Learned estimates of DFT results for real and hypothetical materials

At the ML-r²SCAN level, tetragonal La2Pt3AgGa4 (space group P-4m2, tetragonal) shows a permittivity at 633 nm (ε1) of -6.9. At the ML-r²SCAN level, tetragonal Zn8Ga6Cu5Pd4 (space group P4/mmm, tetragonal) shows a permittivity at 633 nm (ε1) of -16.0. At the ML-r²SCAN level, Hf2Ir3In2 (space group R-3m) shows a permittivity at 633 nm (ε1) of 5.9. At the ML-r²SCAN level, tetragonal CaCu2In (space group P4/nmm, tetragonal) shows a permittivity at 633 nm (ε1) of -13.6. At the ML-r²SCAN level, tetragonal Pd4Au5Al (space group P4/mmm, tetragonal) shows a permittivity at 633 nm (ε1) of -9.2. At the ML-r²SCAN level, Ce6Th2Ir2RuAu2 (space group P4/mmm) shows a permittivity at 633 nm (ε1) of -4.4. At the ML-r²SCAN level, tetragonal AgAl2Sn (space group P4/mmm, tetragonal) shows a permittivity at 633 nm (ε1) of -34.9. According to ML-r²SCAN, tetragonal Ni2AgZn9 (space group P4/mmm, tetragonal) has a permittivity at 633 nm (ε1) of -5.6. At the ML-r²SCAN level, tetragonal ZrMn2Sn (space group P4/mmm, tetragonal) shows a permittivity at 633 nm (ε1) of 0.4. At the ML-r²SCAN level, trigonal SrAl8Fe2C2 (space group P312, trigonal) shows a permittivity at 633 nm (ε1) of 10.3. According to ML-r2SCAN+rVV10, monoclinic AgNiTiS3 (space group P21/m, monoclinic) has a permittivity at 633 nm (ε1) of 8.0. According to ML-r²SCAN, orthorhombic MgVIr (space group Imma, orthorhombic) has a permittivity at 633 nm (ε1) of 2.2. According to ML-r2SCAN+rVV10, tetragonal La2NiCoBi4 (space group P-4m2, tetragonal) has a permittivity at 633 nm (ε1) of 0.2. At the ML-r²SCAN level, tetragonal MgBiBe5 (space group P4/mmm, tetragonal) shows a permittivity at 633 nm (ε1) of -2.5. According to ML-r²SCAN, tetragonal YGe3P2 (space group P42/mmc, tetragonal) has a permittivity at 633 nm (ε1) of 4.4. At the ML-r2SCAN+rVV10 level, rhombohedral Pd2GeAs (space group R-3m, rhombohedral) shows a permittivity at 633 nm (ε1) of -14.7. According to ML-r²SCAN, tetragonal LiPd3Sb2 (space group P4/mmm, tetragonal) has a permittivity at 633 nm (ε1) of -7.0. At the ML-r²SCAN level, DyHoIr3Pt (space group P-3m1) shows a permittivity at 633 nm (ε1) of -5.0. At the ML-r2SCAN+rVV10 level, tetragonal ordered Sn1.5Si0.5Te (space group I4/mcm, tetragonal) shows a permittivity at 633 nm (ε1) of -8.5. According to ML-r²SCAN, monoclinic La2RhAg (space group P21/m, monoclinic) has a permittivity at 633 nm (ε1) of 0.8. According to ML-r²SCAN, orthorhombic Ti2Al5Pd (space group Pbam, orthorhombic) has a permittivity at 633 nm (ε1) of 2.2. According to ML-r²SCAN, rhombohedral Ca5Mg15In4Rh16 (space group R3m, rhombohedral) has a permittivity at 633 nm (ε1) of -6.9. At the ML-r²SCAN level, Ag3Zn4Al2 (space group C2/m) shows a permittivity at 633 nm (ε1) of -23.4. According to ML-r²SCAN, tetragonal BaLa4In5 (space group P4/mmm, tetragonal) has a permittivity at 633 nm (ε1) of -5.3. At the ML-r²SCAN level, monoclinic ZnCrGa2Co2Ni2 (space group P21/m, monoclinic) shows a permittivity at 633 nm (ε1) of -1.4. According to ML-r²SCAN, tetragonal Ba2Pd4Mn3Si (space group P-4m2, tetragonal) has a permittivity at 633 nm (ε1) of -2.1. According to ML-r²SCAN, monoclinic Ba2Pd6SbTe (space group C2/m, monoclinic) has a permittivity at 633 nm (ε1) of 2.2. At the ML-r²SCAN level, SrHfTi4GaN4 (space group P-3m1) shows a permittivity at 633 nm (ε1) of -2.2. At the ML-r²SCAN level, hexagonal BaCuAs (space group P-6m2, hexagonal) shows a permittivity at 633 nm (ε1) of 13.7. According to ML-r²SCAN, tetragonal Nb2Pd9Fe (space group P4/mmm, tetragonal) has a permittivity at 633 nm (ε1) of 5.5. At the ML-r²SCAN level, Mg6Ni7Al16 (space group Fm-3m) shows a permittivity at 633 nm (ε1) of -3.3. According to ML-r²SCAN, cubic TiSi (space group P213, cubic) has a permittivity at 633 nm (ε1) of 2.6.